Machine-learning estimates, not calculations

ML-r²SCAN+rVV10 predicts that P4/mmm CuAu(001) on P21/c MoO2(100) has an ideal work of separation of 1.89 J/m².
ML-r²SCAN+rVV10 predicts that Hf(0001) (P6_3/mmc) on top of Y5Si3(0001) (P6_3/mcm) has an ideal work of separation of 3.02 J/m².
ML-r²SCAN+rVV10 predicts that GaS(0001) (P6_3/mmc) on top of Ag3PS4(100) (Pmn2_1) has an ideal work of separation of 0.28 J/m².
ML-r²SCAN+rVV10 gives I-42m NiSi3P4(101) on P63mc ZnO(11-20) an ideal work of separation of 1.4 J/m².
ML-r²SCAN+rVV10 gives LaRu2(100) (Fd-3m) on top of NaMgF3(101) (Pnma) (remark: this method failed a lab check: work of separation) an ideal work of separation of 0.92 J/m².
ML-r²SCAN+rVV10 predicts that Y(0001) on Al2O3(0001) (corundum structure) (remark: this method failed a lab check: a work of adhesion's change between two substrates) has an ideal work of separation of 2.07 J/m².
ML-r²SCAN+rVV10 gives ScNbO4(010) (P2/c) on top of Li2ZrF6(10-10) (P-31m) an ideal work of separation of 1.23 J/m².
ML-r²SCAN+rVV10 predicts that P63/mmc Hf(0001) on R-3 ZnPtF6(01-12) (remark: this method failed a lab check: work of separation) has an ideal work of separation of 6.58 J/m².
ML-r²SCAN+rVV10 gives Al(100) (Fm-3m) on top of ZnIn2Se4(100) (I-4) (remark: this method failed a lab check: work of separation) an ideal work of separation of 0.75 J/m².
ML-r²SCAN+rVV10 predicts that PdCoO2(0001) (R-3m) on top of CuAu(001) (P4/mmm) has an ideal work of separation of 4.02 J/m².
ML-r²SCAN+rVV10 gives Mo(111) (Im-3m) on top of CaGeN2(001) (I-42d) (remark: this method failed a lab check: work of separation) an ideal work of separation of 3.19 J/m².
ML-r²SCAN+rVV10 gives NbP(101) (I4_1md) on top of YPd3(111) (Pm-3m) an ideal work of separation of 2.9 J/m².
ML-r²SCAN+rVV10 predicts that CoSn(0001) (P6/mmm) on top of Hf3Al3C5(0001) (P6_3/mmc) has an ideal work of separation of 3.3 J/m².
ML-r²SCAN+rVV10 gives Fm-3m ThGe(100) on Fm-3m TaN(100) an ideal work of separation of 2.04 J/m².
ML-r²SCAN+rVV10 gives LaS(100) (Fm-3m) on top of TaSb2(20-1) (C2/m) an ideal work of separation of 1.54 J/m².
ML-r²SCAN+rVV10 gives PdCu3(100) (Pm-3m) on top of VB(010) (Cmcm) an ideal work of separation of 4.05 J/m².